Calculated results with some random noise added

We ran approximate HSE06 on scandium in place of one aluminum atom next to titanium substituting for aluminum in wurtzite AlN (space group P63mc) and found that its binding energy associated with Sc_Al(0) + Ti_Al(+1) → Sc_Al–Ti_Al(+1) is 0.2 eV.
When fluorine substituting for oxygen paired with a hydrogen interstitial in Si2N2O (space group Cmc21) is calculated with approximate HSE06, the charge-conserving binding energy for F_O(-1) + H_i(-1) → F_O–H_i(-2) is 0.44 eV.
We ran approximate HSE06 on B occupying one Si site and Na at an interstitial site side by side in silicon and found that its binding energy (positive if they attract) (Fermi level at mid-gap) is -0.1 eV.
When a nearest-neighbor pair of the oxygen vacancy and a Si_Hf substitution in polar orthorhombic HfO2 (space group Pca21) is calculated with approximate HSE06, the fixed-charge binding energy for Si_Hf(0) + v_O(0) → Si_Hf–v_O(0) is 0.84 eV.
We ran approximate HSE06 on one C atom in place of a host O atom and a single Ti atom replacing Hf on neighbouring sites in HfZrO4 (space group Pc) (an ordered alloy) (remark: some electrons of C_O–Ti_Hf(-3) may be the host's own) and found that its position of the -2/-3 level above the VBM is 4.5 eV.
When Ca on Ga's site next to Mg on Ga's site in wurtzite GaN is calculated with approximate HSE06, the binding energy (attraction positive) for Ca_Ga(0) + Mg_Ga(0) → Ca_Ga–Mg_Ga(0) is 0.86 eV.
When N on O's site next to N on O's site in bixbyite Y2O3 is calculated with approximate HSE06, the complex binding energy, N_O(0) + N_O(+1) → N_O–N_O(+1) is 2.81 eV.